The numbers that follow are not calculations or measurements: all are machine-learned estimates of what the specified method would give. Some random noise has been added.

For Sb(0001)/Sr-ended SrMoO3(001) (cubic perovskite structure) with H at 6.4 atoms per nm² between film and substrate (remark: this method has passed no lab check, and failed one on pairs that react), surrogate r2SCAN+rVV10 gives the relaxed interfacial work of separation as 0.5 J/m2.
Applied to Li at an interstitial site at the junction of ZrNi2Si2 and Si(001) (remark: an idealized interface), surrogate r2SCAN gives the best-site segregation energy (interface minus semiconductor interior) as about -0.26 eV.
The surrogate HSE06 cluster binding energy (isolated neutral vacancy and dopants minus the neutral cluster) for the dopant-decorated vacancy Bi2Sn2V in Ge (Fd-3m) is about 4.1 eV.
Surrogate r2SCAN puts the best-site segregation energy (interface minus semiconductor interior) for Ni at an interstitial site at the interface between Lu3Si5 (AlB2 type with ordered vacancies) and Si(111) (remark: an idealized interface) at -1.6 eV.
For a system consisting of the Zn interstitial at the interface of Ge(110) with an overlayer of Sc (remark: an idealized interface), the surrogate r2SCAN interfacial segregation energy (energy at the preferred interface site, taking the semiconductor interior as zero) is about -2.7 eV.
Q: What is the surrogate HSE06 pair binding energy (neutral charge states, negative if unbound) for substitutional Na directly beside Cd at a site normally held by Si in silicon? A: 1.6 eV.
For the nearest-neighbour pair of a single Pt atom replacing Cu and interstitial Nb in Cu2O (Pn-3m), we find the surrogate HSE06 pair binding strength (energy by which the neutral pair lies below its separate neutral constituents) to be about 1.0 eV.
Entry for an interstitial W atom held at the vacancy-dopant cluster Ge3V in silicon: surrogate HSE06 interstitial detachment energy (cost of moving the added interstitial far from the cluster, all species neutral) = 2.8 eV.
Property: neutral complex binding energy; system: the 1NN complex of an empty Ge lattice site with Se on the Si sublattice in SiGe (F-43m); surrogate HSE06 value: 1.90 eV.
This section concerns the complex formed when the Ta_i defect joins a cluster of three Si substituted next to a vacancy in germanium (remark: all defects neutral), whose stepwise interstitial binding energy in surrogate HSE06 is 3.9 eV.
For the solute segregation energy (energy with the dopant at its preferred interface site less that with it in the semiconductor) of a single Cr interstitial at the buried interface of Zr2Cu-covered Si(001) (remark: an idealized interface), surrogate r2SCAN yields about -2.4 eV.
